1L-ZrSe3/tantalum nitride (100) | ML-r2SCAN+rVV10 with HSE06 band edges (remark: this method failed a lab check) | n-SBH: 0.25 eV